1. SrBe2N2 in No. 140, aluminum-on-beryllium substitution (AlBe), Δμ at the growth limit of lowest defect ΔH_f: ML-r2SCAN with HSE06 band edges (remark: further charges may be stable) formation energy (E_F = E_g/2) 0.8 eV